ML-DD-RSH-CAM gives a K-for-Ba substitution (KBa) in Ba2Sn (Pnma) (remark: further charges may be stable) a (0/1-) thermodynamic transition level above the valence band edge of 0.00 eV.
ML-DD-RSH-CAM gives a Li-for-Sr substitution (LiSr) in Sr4Hf3SnO12 (P-1) (remark: further charges may be stable) a (0/1-) thermodynamic transition level above the valence band edge of 1.85 eV.
ML-hybrid DFT (HSE06) predicts that an O-site vacancy (VO) in Y2TiO5 (C2/c) (remark: further charges may be stable) has a (0/1-) thermodynamic transition level above the valence band edge of 4.55 eV.
ML-DD-RSH-CAM gives a P-site vacancy (VP) in chalcopyrite MgGeP2 (remark: further charges may be stable) a (0/1-) thermodynamic transition level above the valence band edge of 1.20 eV.
ML-r2SCAN with HSE06 band edges gives Ni on Ti's site in TiGeO4 (Cmmm) (remark: further charges may be stable) a (0/1-) thermodynamic transition level above the valence band edge of 1.03 eV.
ML-DD-RSH-CAM predicts that a Nb-for-W substitution (NbW) in Sr3W2O9 (C2/c) (remark: further charges may be stable) has a (0/1-) thermodynamic transition level above the valence band edge of 1.87 eV.
ML-hybrid DFT (HSE06) gives interstitial Rh in RhF3 (R-3c) (remark: further charges may be stable) a (0/1-) thermodynamic transition level above the valence band edge of 2.83 eV.
ML-r2SCAN+rVV10 with HSE06 band edges gives an In-for-Cd substitution (InCd) in Cu2CdSiTe2Se2 (Fmm2) (remark: further charges may be stable) a (0/1-) thermodynamic transition level above the valence band edge of 1.04 eV.
ML-r2SCAN with HSE06 band edges gives a Tb-on-Cl antisite defect in Bi1 Cl2 O2 Tb1 (P4mm, tetragonal) (remark: further charges may be stable; 4f levels left out) a (0/1-) thermodynamic transition level above the valence band edge of 3.46 eV.
ML-DD-RSH-CAM gives a Nb-for-Y substitution (NbY) in YBiSeS2 (R3m) (remark: further charges may be stable) a (0/1-) thermodynamic transition level above the valence band edge of 1.76 eV.
ML-r2SCAN+rVV10 with HSE06 band edges gives Sc on P's site in Ba2AgP (R3m) (remark: further charges may be stable) a (0/1-) thermodynamic transition level above the valence band edge of 0.79 eV.
ML-r2SCAN with HSE06 band edges gives interstitial F (F_{i}) in RaGaF5 (P212121) (remark: further charges may be stable) a (0/1-) thermodynamic transition level above the valence band edge of 2.80 eV.